Estimates for ideal, clean interfaces

cubic strontium titanate (110) with a tetragonal platinum manganese (110) overlayer by ML-estimated r²SCAN+rVV10 (remark: this method failed a lab check: work of separation) → work of separation 1.37 J/m²
cubic palladium diarsenide (111) with a rhombohedral antimony(01-15) overlayer by ML-estimated r²SCAN+rVV10 → work of separation 1.18 J/m²
tetragonal Ag2BaGeS4(100) with a cubic praseodymium dihydride (111) overlayer by ML-estimated r²SCAN+rVV10 (remark: this method failed a lab check: work of separation) → work of separation 1.21 J/m²
F-43m InP(110) on Pm-3m Sr3BiN(110) by ML-estimated r²SCAN+rVV10 → work of separation 0.78 J/m²
Fm-3m La(100) on P63/mmc V2GaC(0001) by ML-estimated r²SCAN+rVV10 → work of separation 3.01 J/m²
cubic beryllium selenide (100) with an orthorhombic diniobium carbide (100) overlayer by ML-estimated r²SCAN+rVV10 (remark: this method failed a lab check: work of separation) → work of separation 2.68 J/m²
trigonal hafnium diselenide (0001) with an orthorhombic InGaN2(010) [wurtzite (10-10)] overlayer by ML-estimated r²SCAN+rVV10 → work of separation 0.51 J/m²
tetragonal Ta3B2(110) with an orthorhombic Cu3Al(001) overlayer by ML-estimated r²SCAN+rVV10 → work of separation 3.89 J/m²
orthorhombic barium zinc oxysulfide (010) with a cubic lead sulfide (100) overlayer by ML-estimated r²SCAN+rVV10 → work of separation 0.43 J/m²
rhombohedral Bi4Te3(10-14) with a cubic TiRe(111) overlayer by ML-estimated r²SCAN+rVV10 (remark: this method failed a lab check: work of separation) → work of separation 3.02 J/m²
tantalum nitride (10-10) (P-62m) with a hexagonal zirconium monotelluride (10-10) overlayer by ML-estimated r²SCAN+rVV10 → work of separation 1.65 J/m²
tetragonal tellurium dioxide (101) with a trigonal selenium(10-10) overlayer by ML-estimated r²SCAN+rVV10 → work of separation 0.26 J/m²